formula; symmetry; case; theory; remark; result
(107)-oriented CoGa2Mg2 surface; I4/mmm; -; ML-DFT-r2SCAN; -; specific surface energy 0.96 J m⁻²
Nb(110) on PbWO4(001) (scheelite structure); -; -; ML-r2SCAN+rVV10; this method failed a lab check; separation work 1.86 J m⁻²
cubic F10KY3; -; Cr(Y); ML-DFT-HSE06; further charges may be stable; (0/+1) charge transition level above the VBM 2.55 eV
glassy Fe-Mn-W-Si (14 at.% Mn, 12 at.% W and 4 at.% Si, balance Fe); -; -; ML-DFT-r2SCAN; a learned potential made the glass; ΔE_form 0.20 eV/atom
Ir3MgP7; R-3c; Ir–P exchange defect, charge: 0; ML-DFT-r2SCAN; -; formation energy of a close antisite pair 3.51 eV
Ca2Cl2O; Fddd; calculated at 300 K; ML-DFT-r2SCAN; -; isotopically pure lattice thermal conductivity 2.56 W m⁻¹ K⁻¹
Ag4Ba3Ca3O4; Pnma; -; ML-r2SCAN+rVV10; -; estimated bandgap energy 0.00 eV
yttrium(0001)/MoN-ended molybdenum mononitride (11−20); -; -; ML-r2SCAN+rVV10; this method failed a lab check; separation work 3.74 J m⁻²
dysprosium dihydride (111) [Fm-3m] deposited on sodium lutetium sulfide (10-14) [R-3m], lattice match 2; -; -; ML-r2SCAN+rVV10; this method failed a lab check; ideal work of separation (W_sep) 0.72 J m⁻²
As2Bi17; C2/m; -; ML-revTPSS; -; estimated bandgap energy 0.00 eV
CsN8Sc4YZr2; P1; -; ML-DFT-r2SCAN; -; total (electronic + ionic) dielectric constant 49.6
MgNa2Se4Si; P-1; Va(Na), optimal growth conditions for forming the defect; ML-r2SCAN with HSE06 band edges; further charges may be stable; formation energy (E_F = E_g/2) -0.15 eV